Estimates only: a machine-learned model predicted what each named method would give, and no value below is a calculation or measurement. Some random noise has been added.

Question: For an interstitial vanadium atom at the boundary between SiGe(001) and a film of NbSi2 (CrSi2 type) (remark: an idealized interface), what is the segregation energy (final minus initial energy as the dopant leaves the semiconductor interior for the best interface site) in ML-r2SCAN? Answer: about -2.05 eV.
ML-r2SCAN+rVV10 impurity-modified work of separation for the Sn(100)/LiNbO3(11-20) (lithium niobate structure) interface with 9.0 atoms of B per square nanometre (remark: this method failed a lab check: a work of adhesion's change between two substrates): about 0.7 J/m².
According to ML-r2SCAN, the relaxed work of separation (impurity left on the energetically preferred surface) for rock salt-type TiN(001) covered first with Cl impurities at 1.0e15 cm⁻² and then with Au(001) (remark: not checked against measurements) equals 0.26 J/m2.
Property: segregation energy (dopant energy at the best interface site minus that inside the semiconductor); system: one N atom in an interstitial position at the Ga (α-gallium)/Si(110) interface (remark: an idealized interface); ML-r2SCAN value: about -1.84 eV.
The entry for the Sn-on-Ge substitution sitting between the amorphous TiZrO4 film and the Ge(001) surface (remark: an idealized interface; a learned potential made the glass) records the ML-r2SCAN interfacial segregation energy as about -0.2 eV.
With ML-HSE06, the neutral binding energy (referenced to the two isolated neutral defects, positive if pairing is favoured) for Re at a site normally held by Si with interstitial Fe as its nearest neighbour in SiGe, ordered as zinc blende (the real alloy is random) is 2.3 eV.
For an extra Na atom between lattice sites and the Bi_Y substitutional defect on neighbouring sites in bixbyite Y2O3 (remark: all defects neutral), ML-HSE06 gives the defect-pair binding energy as 0.9 eV.
